Predictions of a model fitted to DFT for known or invented materials (not calculations):

formula; space group; case; method; remark; result
cubic ScS(100)/cubic GaP(110); -; -; ML-r2SCAN+rVV10; this method failed a lab check; work of separation 1.0 J/m²
Al(001) on Mo2C(111) (ζ-Fe2N structure); -; -; ML-r2SCAN+rVV10; this method failed a lab check; work of separation 3.3 J/m²
AlRh₄Sc₅; P4/mmm; neutral missing Rh atom, Rh-rich; ML-r²SCAN; -; formation energy 2.2 eV
Cr12FeSi3; Pmmm; -; ML-r²SCAN; -; shear modulus 141 GPa
Cu(111) coating on C49-type TiSi₂(010); -; -; ML-r2SCAN+rVV10; this method failed a lab check; work of separation 3.0 J/m²
Co₃Se; Cmcm; (010) face; ML-r²SCAN; -; work function 4.5 eV
bcc Cr; -; dilute La impurity; ML-r²SCAN; -; heat of solution from its element 4.8 eV
hexagonal Pr(0001)/trigonal GaPO₄(0001); -; -; ML-r2SCAN+rVV10; this method failed a lab check; work of separation 3.5 J/m²
crystalline Cu on amorphous SiO2; -; -; ML-r²SCAN; a learned potential made the glass; unrelaxed work of separation 0.2 J/m²
PtSnO₃; P4mm; -; ML-r²SCAN; -; static dielectric constant 13
Ir₂AgNiCr₂Zn₃; C2/m; -; ML-r²SCAN; -; plasma frequency 2.5 eV
BaS4O13; C2/c; -; ML-r²SCAN; -; predicted band gap 5.9 eV